Machine-learning estimates, not calculations

[surrogate r2SCAN+rVV10] I4/mmm Na2HgO2(001) on P42/mnm SnO2(100): interfacial work of separation = 0.39 J/m2
[surrogate r2SCAN+rVV10] CsCl-type HoRh(100) with a L12 PaIr3(100) overlayer: interfacial work of separation = 4.81 J/m2
[surrogate r2SCAN+rVV10] tetragonal CuAlSe2(101) with a bct In(101) overlayer (remark: this method failed a lab check: work of separation): interfacial work of separation = 0.65 J/m2
[surrogate r2SCAN+rVV10] orthorhombic Ag3Sn(100) with a hexagonal Nb5N6(0001) overlayer: interfacial work of separation = 1.96 J/m2
[surrogate r2SCAN+rVV10] scheelite HfGeO4(001) with a C15 PrPt2(100) overlayer (remark: this method failed a lab check: work of separation): interfacial work of separation = 1.81 J/m2
[surrogate r2SCAN+rVV10] P-3m1 SrZn2P2(0001) on Cmc21 HfGeTe4(010): interfacial work of separation = 0.28 J/m2
[surrogate r2SCAN+rVV10] Fm-3m LaSe(100) on Pnma CuSbS2(001) (remark: this method failed a lab check: work of separation): interfacial work of separation = 1.64 J/m2
[surrogate r2SCAN+rVV10] cubic GaAs(110) with a L12-ordered CuAu3(110) overlayer (remark: this method failed a lab check: work of separation): interfacial work of separation = 1.67 J/m2
[surrogate r2SCAN+rVV10] body-centered cubic Li(100) with a tetragonal Ta3B2(111) overlayer: interfacial work of separation = 2.39 J/m2
[surrogate r2SCAN+rVV10] hexagonal ZnO(10-10) with a cubic C(100) overlayer: interfacial work of separation = 2.67 J/m2
[surrogate r2SCAN+rVV10] Cmcm LaRh(010) on P6/mmm ScB2(10-11): interfacial work of separation = 2.2 J/m2
[surrogate r2SCAN+rVV10] rhombohedral NaN3(01-12) with a D03 LaMg3(100) overlayer (remark: this method failed a lab check: work of separation): interfacial work of separation = 0.63 J/m2
[surrogate r2SCAN+rVV10] P4/mmm FeNi(100) on Fm-3m LiCl(100) (remark: this method failed a lab check: work of separation): interfacial work of separation = 0.56 J/m2
[surrogate r2SCAN+rVV10] hexagonal Ho(10-11) with a MgCu2-type YNi2(110) overlayer: interfacial work of separation = 3.27 J/m2
[surrogate r2SCAN+rVV10] spinel ZnCr2O4(100) with a tetragonal AlGaAs2(001) [zincblende (100)] overlayer: interfacial work of separation = 1.74 J/m2
[surrogate r2SCAN+rVV10] P4/mmm MnPt(001) on C2/m BiSe2(100) (remark: this method failed a lab check: work of separation): interfacial work of separation = 2.28 J/m2